Estimates for ideal, clean interfaces

ML-predicted r2SCAN+rVV10 run on W(110) (Im-3m)/Pd3S(110) (Cmcm) finished: work of separation = 4.04 J/m²
ML-predicted r2SCAN+rVV10 run on HfSi(001) (Pnma)/Gd2BiO2(101) (I4/mmm) finished: work of separation = 1.93 J/m²
ML-predicted r2SCAN+rVV10 run on RhSi(110) (P2_13)/BiOI(001) (P4/nmm) (remark: this method failed a lab check: work of separation) finished: work of separation = 0.31 J/m²
ML-predicted r2SCAN+rVV10 run on Pm-3m YZn(110) on I-42m Cu2CdSnTe4(101) (remark: this method failed a lab check: work of separation) finished: work of separation = 2.13 J/m²